Machine-learning estimates, not calculations

Crystal	Symmetry	Case	Theory	Remark	Result
anatase TiO2	I41/amd	Al replacing a Ti atom paired with a Ca_Ti substitution	ML-HSE06	shallow levels aren't counted	transition level for +1/0 relative to the VBM 0.85 eV
cubic InP	F-43m	Re on In's site next to Ta on In's site	surrogate HSE06	shallow levels aren't counted	+1/0 ionization level above the VBM 1.16 eV